Predictions of a model fitted to DFT for known or invented materials:

| Compound | Space group | Functional | Result |
|---|---|---|---|
| BeAl3P3Se | Pmn21 | ML-HSEsol | high-frequency dielectric constant 6.99 |
| Hf3BN5 | C2 | ML-r²SCAN | high-frequency dielectric constant ε∞ (r2SCAN) 7.72 |